Estimated by a model fitted to DFT

- NbGe₂(101̄0) (P6₂22) covered by Ta(110) (Im3̄m): surrogate r2SCAN+rVV10 work of interfacial separation 3.72 J/m^2
- P6/mmm ScB2(10-11) on Pm-3m HfIr3(110): surrogate r2SCAN+rVV10 work of interfacial separation 4.67 J/m^2
- P4/mmm FeNi(001) on I4/mcm Nb5Si3(100): surrogate r2SCAN+rVV10 work of interfacial separation 4.3 J/m^2
- MgS(100) (Fm3̄m) covered by Fe₃Al₂Si₄(010) (Cmcm): surrogate r2SCAN+rVV10 (remark: this method failed a lab check: work of separation) work of interfacial separation 0.66 J/m^2
- Nb₆C₅(111̄) (C2/m) covered by Mg(101̄0) (P6₃/mmc): surrogate r2SCAN+rVV10 work of interfacial separation 2.99 J/m^2
- Na₂O(111) (Fm3̄m) covered by Ta(110) (Im3̄m): surrogate r2SCAN+rVV10 (remark: this method failed a lab check: work of separation) work of interfacial separation 0.48 J/m^2
- Pnnm RuAs2(101) on F-43m TbNiSb(100): surrogate r2SCAN+rVV10 work of interfacial separation 2.42 J/m^2
- AgAlTe₂(110) (I4̄2d) covered by ScNiSb(110) (F4̄3m): surrogate r2SCAN+rVV10 work of interfacial separation 1.59 J/m^2
- Na₃OCl(100) (Pm3̄m) covered by CoPt(001) (P4/mmm): surrogate r2SCAN+rVV10 (remark: this method failed a lab check: work of separation) work of interfacial separation 1.31 J/m^2
- ZnV₂O₆(001) (C2/m) covered by V₃S(101) (I4̄2m): surrogate r2SCAN+rVV10 (remark: this method failed a lab check: work of separation) work of interfacial separation 2.4 J/m^2
- Na₂Se(111) (Fm3̄m) covered by Lu(0001) (P6₃/mmc): surrogate r2SCAN+rVV10 (remark: this method failed a lab check: work of separation) work of interfacial separation 0.59 J/m^2
- Co₂MnSi(110) (Fm3̄m) covered by ZrB₂(101̄1) (P6/mmm): surrogate r2SCAN+rVV10 work of interfacial separation 3.7 J/m^2
- Sr₂NI(101̄1) (R3̄m) covered by AlGaN₂(010) (Pmc2₁) [wurtzite (10-10)]: surrogate r2SCAN+rVV10 work of interfacial separation 0.71 J/m^2
- Pm-3m ScPt(110) on C2/c GdNbO4(110): surrogate r2SCAN+rVV10 (remark: this method failed a lab check: work of separation) work of interfacial separation 1.9 J/m^2
- Y₂BiO₂(101) (I4/mmm) covered by MoB₂(101̄4) (R3̄m): surrogate r2SCAN+rVV10 work of interfacial separation 1.42 J/m^2
- CdSe(110) (F4̄3m) covered by GaSb(110) (F4̄3m): surrogate r2SCAN+rVV10 work of interfacial separation 1.12 J/m^2